## RbHfIn2Ag3S7 (P21/m, no. 11), at 300 K
ML-r2SCAN+rVV10 results
isotopically pure lattice thermal conductivity: 0.73 W m⁻¹ K⁻¹

## film of crystalline MoNbC2 on amorphous HfSiO4
ML-DFT (r2SCAN) results
remark: a learned potential made the glass; this method failed a lab check
effective workfunction Φ_eff: 4.51 eV

## Mg2NbCrO8 (P1, no. 1)
ML-r2SCAN+U results
valence-band hole effective mass: 8.5 m_e

## Li5ScO4 (Pbca, no. 61), neutral oxygen vacancy, O-rich
ML-DFT (r2SCAN) results
E_f: 6.75 eV

## C3Sb5As (P-3, no. 147)
ML-r2SCAN+rVV10 results
bulk modulus K: 39.7 GPa

## glassy N-H (45 at.% H, balance N, density 1.620 g/cm³)
ML-r2SCAN+rVV10 results
remark: a learned potential made the glass
formation energy per atom (E_form): -0.23 eV atom⁻¹

## junction between Ba0.5Sr0.5Zr0.25Ti0.75O3 and LaSc0.25Al0.75O3 (substrate: CaZr0.5Ge0.5O3(001))
an ML model of a dielectric-dependent hybrid + spin-orbit coupling results
remark: this method failed a lab check
valence band offset (Ba0.5Sr0.5Zr0.25Ti0.75O3 relative to LaAl0.75Sc0.25O3): 0.04 eV

## MnFe2O3 (P4/mmm, no. 123)
ML-OFR2 results
formation enthalpy: -1.45 eV atom⁻¹

## diamond(110) with a VPd2 overlayer
ML-r2SCAN with HSE06 band edges results
remark: this method failed a lab check
n-type Schottky barrier height: 4.16 eV

## TaCo7C (Cmmm, no. 65), (110) facet
ML-DFT (r2SCAN) results
E_surf: 2.39 J/m^2

## La3Ce2PuP6 (C2/m, no. 12)
ML-hybrid DFT (HSE06) results
predicted band gap E_g: 0.00 eV

## Ti solute in Mo at 600 K
ML-DFT (r2SCAN) results
Gibbs free energy of grain boundary segregation: -0.10 eV

## amorphous W68Mg23Ti9 oxynitride with 6% N
ML-r2SCAN with HSE06's shift results
remark: a learned potential made the glass; this method failed a lab check
predicted E_Tauc: 3.99 eV

## LiAl2Ag (P4mm, no. 99)
ML-DFT (r2SCAN) results
predicted band gap E_g: 0.00 eV

## Cd2SeTe(001) with a VSi2 overlayer
ML-DFT (r2SCAN) results
areal energy density of the interface: 1.62 J/m^2

## Sm2AlAu (Amm2), (001) surface
ML-DFT (r2SCAN) results
E_surf: 0.87 J/m^2

## Ba6AgN (C2/m, no. 12)
ML-r2SCAN+rVV10 results
predicted band gap E_g: 0.00 eV

## Sr2ZnBiP (P21/m, no. 11)
ML-hybrid DFT (HSE06) results
ion-clamped dielectric constant: 9.4

## SrZrN2(10-14)/Si(100) heterointerface
ML-r2SCAN+rVV10 with HSE06 band edges results
valence band offset (SrZrN2 relative to Si): -0.80 eV

## glassy Si0.64Zr0.23Y0.13O1.935
ML-DFT (r2SCAN) results
remark: a learned potential made the glass
low-frequency dielectric constant: 8.1

## film of Zn3Bi on amorphous HfSiO4
ML-DFT (r2SCAN) results
remark: a learned potential made the glass; this method failed a lab check
effective workfunction Φ_eff: 4.20 eV

## Zr3C2Al (P63/mmc, no. 194)
ML-DFT (r2SCAN) results
predicted band gap E_g: 0.00 eV

## Sr2Ca9Al3Tl3GePt4 (Pm)
ML-DFT (r2SCAN) results
bulk modulus K: 44.3 GPa

## BaInBTe4 (P4/nbm, no. 125)
ML-r2SCAN and r2SCAN+rVV10 results
ion-clamped dielectric constant: 7.27

## Ga3Ru2Be3 (P4/mmm, no. 123)
ML-DFT-LDA results
formation enthalpy: -0.27 eV atom⁻¹

## RuNi (P-6m2, no. 187)
ML-DFT (r2SCAN) results
modulus of elasticity in shear: 114 GPa

## Al4Pd2CuAu (R-3m, no. 166)
ML-DFT (r2SCAN) results
modulus of elasticity in shear: 46.0 GPa

## amorphous Al57Si23Mg12Ti8 oxide
ML-hybrid DFT (HSE06) results
remark: a learned potential made the glass
predicted E_g (with band tails): 4.60 eV

## glassy Si0.66As0.34
ML-hybrid DFT (HSE06) results
remark: a learned potential made the glass
predicted bandgap without tail states: 2.01 eV

## junction between β-Ga0.75Al1.25O3 and β-Al1.25In0.5Ga0.25O3 (substrate: β-Ga2O3(001))
an ML model of a dielectric-dependent hybrid + spin-orbit coupling results
remark: this method failed a lab check
valence band offset (β-Al1.25Ga0.75O3 relative to β-Al1.25In0.5Ga0.25O3): -0.12 eV

## amorphous Sb27Si16Ge15Te42
ML-r2SCAN+rVV10 results
remark: a learned potential made the glass
formation energy per atom (E_form): 0.07 eV atom⁻¹

## Mg2HgTeSeS (P21/c, no. 14)
ML-DFT (r2SCAN) results
r2SCAN high-frequency relative permittivity: 5.79